Within ML-r2SCAN meta-GGA, Ag3Pt3Ga2 [Cmcm] is found to have a crystal binding energy relative to isolated atoms of 4.2 eV per atom.
Within ML-r2SCAN+rVV10, Pu2ClBr3 [C2/m] is found to have a crystal binding energy relative to isolated atoms of 4.1 eV per atom.